Q: What does ML-r²SCAN give for the neutral point defect V$_\text{Sb}$ in Al1 Sb14 Zr20 [Fm-3m] (Sb-rich chemical potentials)?
A: The E$_{form}$ is 3.22 eV.

Q: What does ML-r²SCAN give for the neutral point defect V$_\text{O}$ in O12 Pb1 Sn1 Ti4 [P4$_2$/mnm] (O-rich chemical potentials)?
A: The E$_{form}$ is 1.98 eV.

Task: estimate the ML-r²SCAN result for a neutral S vacancy in Ba4Na5Ag5Bi2S12 [C2/m] (S-rich).
Answer: E$_{form}$ 2.03 eV

Task: estimate the ML-r²SCAN+rVV10 result for the neutral point defect V$_\text{Bi}$ in Bi1 In3 S6 [P2$_1$/m] (Bi-rich chemical potentials).
Answer: E$_{form}$ 3.32 eV